At the ML-r2SCAN level, Ta2Zn4Fe9C4 in R3m shows a density of states at the Fermi level of 0.46 per eV per atom.
According to ML-r2SCAN, Au5IrGa in P4/mmm has an interband ε_2 at 3 eV of 10.
According to ML-r2SCAN, Ac2PH2Cl in P-3m1 has a m_dh* of 2.3 m₀.
At the ML-r2SCAN level, Ca2HfO4 in Fd-3m (300 K) shows a median v_g of heat-carrying phonons of 3.1 km/s.